ML-HSE06 + spin-orbit coupling gives the interface of In0.125Ga0.875As with In0.25Al0.75As (substrate: GaAs(001)) (remark: this method failed a lab check) a VBO (In0.125Ga0.875As − In0.25Al0.75As) of 0.37 eV.

ML-HSE06 + spin-orbit coupling predicts that the interface of In0.5Al0.5As with Al0.4375Ga0.5625Sb (substrate: AlAs0.5625P0.4375(001)) (remark: this method failed a lab check) has a VBO (In0.5Al0.5As − Al0.4375Ga0.5625Sb) of -1.10 eV.

ML-HSE06 + spin-orbit coupling predicts that the interface of Al0.5Ga0.5N with Cd0.25Zn0.75O (substrate: GaN(0001)) (remark: this method failed a lab check) has a VBO (Al0.5Ga0.5N − Cd0.25Zn0.75O) of -0.51 eV.

ML-HSE06 + spin-orbit coupling gives the interface of AlAs0.5625Sb0.4375 with Hg0.3125Zn0.5625Cd0.125S0.125Se0.875 (substrate: GaAs(110)) (remark: this method failed a lab check) a VBO (AlAs0.5625Sb0.4375 − Hg0.3125Zn0.5625Cd0.125S0.125Se0.875) of 0.80 eV.

ML-HSE06 + spin-orbit coupling predicts that the interface of Al0.75Ga0.25As0.0625Sb0.9375 with Ga0.125Al0.875As0.5Sb0.5 (substrate: InP0.8125Sb0.1875(001)) (remark: this method failed a lab check) has a VBO (Al0.75Ga0.25As0.0625Sb0.9375 − Ga0.125Al0.875As0.5Sb0.5) of 0.37 eV.

ML-HSE06 + spin-orbit coupling gives Al0.625Ga0.375Sb/InAs0.75Sb0.25 on GaAs0.0625Sb0.9375(001) (remark: this method failed a lab check) a VBO (Al0.625Ga0.375Sb − InAs0.75Sb0.25) of 0.08 eV.

ML-HSE06 + spin-orbit coupling predicts that In0.8125Al0.1875As/Al0.125Ga0.875Sb on GaAs(001) (remark: this method failed a lab check) has a VBO (In0.8125Al0.1875As − Al0.125Ga0.875Sb) of -0.90 eV.

ML-HSE06 + spin-orbit coupling gives the interface of MgTe with In0.5Al0.5As0.875P0.125 (substrate: InP(001)) (remark: this method failed a lab check) a VBO (MgTe − In0.5Al0.5As0.875P0.125) of -0.27 eV.

ML-HSE06 + spin-orbit coupling predicts that the interface of Al0.0625Ga0.9375As0.5625Sb0.4375 with In0.3125Ga0.6875As (substrate: InP(001)) (remark: this method failed a lab check) has a VBO (Al0.0625Ga0.9375As0.5625Sb0.4375 − In0.3125Ga0.6875As) of 0.25 eV.

ML-HSE06 + spin-orbit coupling gives the interface of Ge with In0.3125Al0.6875As (substrate: GaAs(110)) (remark: this method failed a lab check) a VBO (Ge − In0.3125Al0.6875As) of 0.82 eV.

ML-HSE06 + spin-orbit coupling predicts that the interface of GaAs0.4375P0.5625 with In0.875Al0.125As (substrate: InP(001)) (remark: this method failed a lab check) has a VBO (GaAs0.4375P0.5625 − In0.875Al0.125As) of 0.00 eV.

ML-HSE06 + spin-orbit coupling gives the interface of GaSb with In0.8125Al0.1875As (substrate: InAs(110)) (remark: this method failed a lab check) a VBO (GaSb − In0.8125Al0.1875As) of 0.70 eV.